Surrogate-model predictions

Calculations on Ge at a Ga site beside a Ca atom occupying a Ga site in wurtzite GaN (space group P63mc) with ML-estimated HSE06 yield a binding energy (positive if they attract) (Ca_Ga(-1) + Ge_Ga(+1) → Ca_Ga–Ge_Ga(0)) of 0.56 eV.